Surrogate-model predictions

Calculations on I4/mcm KN3(001) on Fm-3m Cs2GeF6(110) with surrogate r2SCAN+rVV10 yield a work of separation per unit area of 0.27 J/m^2.
With surrogate r2SCAN+rVV10, we obtain for tetragonal SrWO4 (001) on TiO2 (112) (I41/amd) a work of separation per unit area of 1.33 J/m^2.
Calculations on C2/m CuAl(10-1) on P63mc CdS(10-10) with surrogate r2SCAN+rVV10 (remark: this method failed a lab check: work of separation) yield a work of separation per unit area of 1.1 J/m^2.
Calculations on cubic Pd3Sn (111) on orthorhombic Ag2SO4 (001) with surrogate r2SCAN+rVV10 (remark: this method failed a lab check: work of separation) yield a work of separation per unit area of 1.17 J/m^2.
With surrogate r2SCAN+rVV10, we obtain for Im-3m K(110) on P63/mmc CuS(0001) a work of separation per unit area of 1.39 J/m^2.
Calculations on tetragonal MnPd (110) on orthorhombic SrSn (111) with surrogate r2SCAN+rVV10 yield a work of separation per unit area of 1.87 J/m^2.
With surrogate r2SCAN+rVV10, we obtain for W(110) on Ta-ended TaN(0001) (ε-TaN structure) (remark: this method has passed no lab check, and failed one on pairs that react) an interface separation energy of 6.33 J/m^2.
Calculations on fcc Pt (100) on tetragonal BaCu2O2 (001) with surrogate r2SCAN+rVV10 (remark: this method failed a lab check: work of separation) yield a work of separation per unit area of 1.86 J/m^2.
With surrogate r2SCAN+rVV10, we obtain for CuZn (110) in contact with B-terminated MoB2 (0001) (remark: this method has passed no lab check, and failed one on pairs that react) an interface separation energy of 2.86 J/m^2.
Calculations on β′-NbRu (101) on orthorhombic AuSn4 (110) with surrogate r2SCAN+rVV10 yield a work of separation per unit area of 2.75 J/m^2.
With surrogate r2SCAN+rVV10, we obtain for tetragonal Mo3B2 (110) on bcc Li (110) a work of separation per unit area of 2.83 J/m^2.
With surrogate r2SCAN+rVV10, we obtain for P-3m1 Ni2In3(10-10) on Pmmn Cu3Sn(001) a work of separation per unit area of 2.7 J/m^2.
Calculations on orthorhombic InSbS3 (001) on cubic SrTiO3 (100) with surrogate r2SCAN+rVV10 yield a work of separation per unit area of 0.5 J/m^2.
Calculations on tetragonal Bi2OS2 (001) on cubic AgCl (110) with surrogate r2SCAN+rVV10 yield a work of separation per unit area of 0.67 J/m^2.
Calculations on cubic Nb3Pt (110) on γ-Sr2GeSe4 (010) with surrogate r2SCAN+rVV10 (remark: this method failed a lab check: work of separation) yield a work of separation per unit area of 2.14 J/m^2.
Calculations on F-43m GaSb(100) on R-3m CaGa2As2(11-20) with surrogate r2SCAN+rVV10 yield a work of separation per unit area of 0.85 J/m^2.